Ta$_7$Sc$_8$SbO$_{32}$ [C2/m, no. 12], substitutional titanium impurity at the tantalum site (TiTa), at the chemical potential limit most favorable to the defect by ML-r2SCAN with HSE06 band edges (remark: further charges may be stable) → formation energy (charge 0, Fermi level at VBM) 1.64 eV
Li$_6$NBr$_3$ [Ibca, no. 73], substitutional silicon impurity at the nitrogen site (SiN), at the chemical potential limit most favorable to the defect by ML-r2SCAN with HSE06 band edges (remark: further charges may be stable) → formation energy (charge 0, Fermi level at VBM) 3.59 eV
KCuS [Pnma], N on S's site, in the growth that favours it most by ML-r2SCAN+rVV10 with HSE06 band edges (remark: further charges may be stable) → formation energy (charge 0, Fermi level at VBM) 3.00 eV
ZnZrN2 [R-3m], Al on Zn's site, in the growth that favours it most by ML-r2SCAN with HSE06 band edges (remark: further charges may be stable) → formation energy (charge 0, Fermi level at VBM) 2.11 eV
chalcopyrite-ordered In$_{0.5}$Ga$_{0.5}$As, substitutional germanium impurity at the indium site (GeIn), at the chemical potential limit most favorable to the defect by ML-r2SCAN+rVV10 with HSE06 band edges (remark: further charges may be stable) → formation energy (charge 0, Fermi level at VBM) 0.60 eV
CdZnSe2 [Cm], Ni on Zn's site, in the growth that favours it most by ML-r2SCAN+rVV10 with HSE06 band edges (remark: further charges may be stable) → formation energy (charge 0, Fermi level at VBM) 0.51 eV
strontium monoxide [Fm$\bar{3}$m, no. 225], substitutional lithium impurity at the strontium site (LiSr), at the chemical potential limit most favorable to the defect by ML-r2SCAN with HSE06 band edges (remark: further charges may be stable) → formation energy (charge 0, Fermi level at VBM) 1.93 eV
Ga$_2$ZnSiAs$_4$ [I$\bar{4}$2m, no. 121], substitutional magnesium impurity at the gallium site (MgGa), at the chemical potential limit most favorable to the defect by ML-r2SCAN with HSE06 band edges (remark: further charges may be stable) → formation energy (charge 0, Fermi level at VBM) 1.06 eV
Nb2Pd3Se8 [Pbam], Br on Se's site, in the growth that favours it most by ML-r2SCAN with HSE06 band edges (remark: further charges may be stable) → formation energy (charge 0, Fermi level at VBM) 0.73 eV
Na$_2$SHBr [Pnma, no. 62], hydrogen interstitial ($\mathrm{H_{i}}$), at the chemical potential limit most favorable to the defect by ML-r2SCAN with HSE06 band edges (remark: further charges may be stable) → formation energy (charge 0, Fermi level at VBM) 2.35 eV
ordered Hf$_{0.5}$Zr$_{0.5}$O$_2$ [P$\bar{1}$, no. 2], substitutional manganese impurity at the zirconium site (MnZr), at the chemical potential limit most favorable to the defect by ML-r2SCAN with HSE06 band edges (remark: further charges may be stable) → formation energy (charge 0, Fermi level at VBM) 1.55 eV
Bi$_8$EuYb$_3$Br$_3$ClO$_{16}$ [P4/mmm, no. 123], oxygen antisite on the chlorine site (OCl), at the chemical potential limit most favorable to the defect by ML-r2SCAN with HSE06 band edges (remark: further charges may be stable) → formation energy (charge 0, Fermi level at VBM) 1.31 eV
TaAg$_3$S$_4$ [P$\bar{4}$3m, no. 215], silver vacancy defect (VAg), at the chemical potential limit most favorable to the defect by ML-r2SCAN+rVV10 with HSE06 band edges (remark: further charges may be stable) → formation energy (charge 0, Fermi level at VBM) 1.26 eV
Cu$_2$Nb$_2$Mn$_2$YS$_8$ [P3, no. 143], sulfur antisite on the niobium site (SNb), at the chemical potential limit most favorable to the defect by ML-r2SCAN with HSE06 band edges (remark: further charges may be stable) → formation energy (charge 0, Fermi level at VBM) 2.50 eV
LuBiO3 [Pnma], Ni on Lu's site, in the growth that favours it most by ML-r2SCAN with HSE06 band edges (remark: further charges may be stable) → formation energy (charge 0, Fermi level at VBM) 1.54 eV
MgZn7O8 [Cm], N on O's site, in the growth that favours it most by ML-r2SCAN with HSE06 band edges (remark: further charges may be stable) → formation energy (charge 0, Fermi level at VBM) 2.44 eV
Bi$_4$Au$_3$Y$_3$ [I$\bar{4}$3d, no. 220], substitutional oxygen impurity at the bismuth site (OBi), at the chemical potential limit most favorable to the defect by ML-r2SCAN+rVV10 with HSE06 band edges (remark: further charges may be stable) → formation energy (charge 0, Fermi level at VBM) 3.79 eV
RhSbSe [P2$_1$3, no. 198], substitutional bromine impurity at the selenium site (BrSe), at the chemical potential limit most favorable to the defect by ML-r2SCAN with HSE06 band edges (remark: further charges may be stable) → formation energy (charge 0, Fermi level at VBM) 1.47 eV
HfLi$_2$Se$_2$S [Immm, no. 71], lithium antisite on the hafnium site (LiHf), at the chemical potential limit most favorable to the defect by ML-r2SCAN+rVV10 with HSE06 band edges (remark: further charges may be stable) → formation energy (charge 0, Fermi level at VBM) 2.06 eV
In2S3 [P21/c], interstitial S, in the growth that favours it most by ML-r2SCAN+rVV10 with HSE06 band edges (remark: further charges may be stable) → formation energy (charge 0, Fermi level at VBM) 0.95 eV
CaMoTeO6 [P-421m], Te on Mo's site, in the growth that favours it most by ML-r2SCAN+rVV10 with HSE06 band edges (remark: further charges may be stable) → formation energy (charge 0, Fermi level at VBM) 1.02 eV
Ga$_2$ZnTe$_2$S$_2$ [P1, no. 1], tellurium vacancy defect (VTe), at the chemical potential limit most favorable to the defect by ML-r2SCAN+rVV10 with HSE06 band edges (remark: further charges may be stable) → formation energy (charge 0, Fermi level at VBM) 1.95 eV
beryllium monosulfide [P6$_3$mc, no. 186], hydrogen at an interstitial site ($\mathrm{H_{i}}$), at the chemical potential limit most favorable to the defect by ML-r2SCAN with HSE06 band edges (remark: further charges may be stable) → formation energy (charge 0, Fermi level at VBM) 3.51 eV
SnCdCuAgSe$_4$ [I$\bar{4}$, no. 82], substitutional nickel impurity at the copper site (NiCu), at the chemical potential limit most favorable to the defect by ML-r2SCAN+rVV10 with HSE06 band edges (remark: further charges may be stable) → formation energy (charge 0, Fermi level at VBM) 0.65 eV
Ba5Sb4 [Cmce], Te on Sb's site, in the growth that favours it most by ML-r2SCAN+rVV10 with HSE06 band edges (remark: further charges may be stable) → formation energy (charge 0, Fermi level at VBM) 0.41 eV
Au2InGaTe2Se2 [C2], In vacancy, in the growth that favours it most by ML-r2SCAN+rVV10 with HSE06 band edges (remark: further charges may be stable) → formation energy (charge 0, Fermi level at VBM) 1.94 eV
Y$_5$FrS$_8$ [C2/m, no. 12], substitutional zirconium impurity at the yttrium site (ZrY), at the chemical potential limit most favorable to the defect by ML-r2SCAN+rVV10 with HSE06 band edges (remark: further charges may be stable) → formation energy (charge 0, Fermi level at VBM) 0.55 eV
Tl$_2$ScAcGe$_2$S$_8$ [P$\bar{1}$, no. 2], actinium vacancy defect (VAc), at the chemical potential limit most favorable to the defect by ML-r2SCAN with HSE06 band edges (remark: further charges may be stable) → formation energy (charge 0, Fermi level at VBM) 2.31 eV
MgCuO2 [R3c], Cu on Mg's site, in the growth that favours it most by ML-r2SCAN with HSE06 band edges (remark: further charges may be stable) → formation energy (charge 0, Fermi level at VBM) 0.27 eV
CaSrSi [Pnma, no. 62], substitutional gadolinium impurity at the strontium site (GdSr), at the chemical potential limit most favorable to the defect by ML-r2SCAN with HSE06 band edges (remark: further charges may be stable) → formation energy (charge 0, Fermi level at VBM) 0.39 eV
pyrite-type platinum diarsenide, substitutional tellurium impurity at the arsenic site (TeAs), at the chemical potential limit most favorable to the defect by ML-r2SCAN with HSE06 band edges (remark: further charges may be stable) → formation energy (charge 0, Fermi level at VBM) 0.66 eV
InCu$_2$S$_3$ [Cc, no. 9], copper vacancy defect (VCu), at the chemical potential limit most favorable to the defect by ML-r2SCAN with HSE06 band edges (remark: further charges may be stable) → formation energy (charge 0, Fermi level at VBM) 1.12 eV